Properties predicted by machine learning (not simulated directly).

RbPr3Zn13Si6Rh6 (I4/mmm) | ML-r2SCAN | reflectance at 633 nm 51.2 %
Sr4BiPuO (I4mm, tetragonal) | ML-r2SCAN+rVV10 | lattice vibrational free energy at 100 K 12.8 meV per atom